# ML estimates for known or invented materials

According to ML-hybrid DFT (HSE06), FeSi15H14 [P4] has an estimated band gap Eg of 2.18 eV. At the ML-DFT (r2SCAN) level, the (110) surface of RhIr2Ga7 [I4/mmm] shows an electron work function of 4.45 eV. According to ML-DFT (r2SCAN), P1 S1 Sc1 Zr1 [R3m] has a Drude plasma frequency of 2.58 eV. According to ML-r2SCAN with HSE06 band edges, the point defect V_Ge in Ge1 O5 Te1 [C2/c] (remark: further charges may be stable) has a donor level (+/0) above Ev of 1.89 eV. At the ML-DFT (r2SCAN) level, Au2 Pt2 Sc1 [C2/m] shows a Drude plasma frequency of 4.47 eV. According to ML-DFT (r2SCAN), a-ZrAlON (32 at.% Zr, 7 at.% Al, 34.2 at.% O and 26.8 at.% N) (remark: a learned potential made the glass) has a dielectric constant κ (static) of 25.9. At the ML-hybrid DFT (HSE06) level, the point defect Cr_Sn in Se6 Si1 Sn2 [C2/c] (remark: further charges may be stable) shows an acceptor ionization energy (0/-) of 0.83 eV. According to ML-DFT (r2SCAN), Mg4In7Al [P-3m1] has a Drude plasma frequency of 7.49 eV. At the ML-hybrid DFT (HSE06) level, a Fe1 Mg4 O5(20-1) slab [C2/m] (from the bulk band edges) shows an ionisation energy of 4.06 eV. At the ML-r2SCAN+U on a learned potential's paths level, Pd diffusing interstitially in Cu1 O4 Pd3 [Pmna] (ion charge: 3, path: the easiest) shows a migration energy ΔEm of 0.52 eV. At the ML-DFT (r2SCAN) level, amorphous HfSiO4 covered by crystalline MoTiC2 (remark: a learned potential made the glass; this method failed a lab check) shows an EWF of 4.55 eV. According to ML-r2SCAN+rVV10 with HSE06 band edges, the point defect As_Te in Cd4 O9 Sr8 Te3 [Cc] (under the most favorable growth conditions for the defect) (remark: further charges may be stable) has a defect formation enthalpy with the Fermi energy at midgap of 0.45 eV. At the ML-DFT (r2SCAN) level, amorphous aluminum silicon lanthanum oxide (Si/(Al+Si+La) = 0.22, La/(Al+Si+La) = 0.03) (remark: a learned potential made the glass) shows an E_form of -3.10 eV atom⁻¹. According to an ML model of the study of adsorption in HSE06+D4 (starting from r2SCAN's structures), an In4 O9 Sc2(01-12) slab [P-3c1] has an energy change on fluorine adsorption using the HSE06 hybrid functional with Grimme's D4 dispersion of 1.01 eV. At the ML-DFT (r2SCAN) level, SiO2/HfO2 (amorphous, oxide dipole layer with Li/Ca = 75/25) (remark: a learned potential made the glass; this method failed a lab check; the HfO2 is largely crystalline) shows a Vt shift of -0.852 V. According to ML-r2SCAN with HSE06's shift, amorphous Sb46Ta41W13 oxide (remark: a learned potential made the glass; this method failed a lab check) has an estimated Eg (Tauc) of 4.09 eV. According to an ML model of a learned potential, amorphous aluminum tantalum lanthanum oxide (Ta/(Al+Ta+La) = 0.33, La/(Al+Ta+La) = 0.32) has a ρ of 6.07 g/cc. At the ML-r2SCAN+rVV10 level, Fr2 Se4 Sn1 Zn1 [I-42m] shows an electron band mass of 0.38 m0. According to ML-r2SCAN+rVV10, 2L-TiAgP2Se6 (remark: this method failed a lab check) has a reversible work of separation per unit interface area of 0.265 J/m2. According to ML-r2SCAN+rVV10, Cd1 Zn15 [P-6m2] has an estimated band gap Eg of 0.00 eV. According to an ML model of a dielectric-dependent hybrid + spin-orbit coupling, PbTiO3/BaTi0.25Ge0.75O3 on LaAlO3(001) (remark: this method failed a lab check) has a ΔEv (PbTiO3 relative to BaTi0.25Ge0.75O3) of 1.32 eV. At the ML model of a learned potential level, amorphous Si26S74 shows a ρ of 1.79 g/cc. According to ML-DFT (r2SCAN), Ca9As2S6 [P-31m] has a ΔHf of -2.06 eV atom⁻¹. According to ML-r2SCAN, quasi-harmonic to first order, quadruple perovskite CaCu3Ti4O12 has an average linear CTE at room temperature (r2SCAN) of 10.7 ppm/°C.